Machine-learning estimates, not calculations

Task: estimate the ML-predicted r2SCAN+rVV10 result for rhombohedral Y2C (10-14) deposited on hexagonal Y5Ge3 (10-10).
Answer: W_sep 1.67 J/m²

Q: What does ML-predicted r2SCAN+rVV10 give for orthorhombic Zr3AlN (021) deposited on tetragonal Hf3Te2 (001)?
A: The W_sep is 1.45 J/m².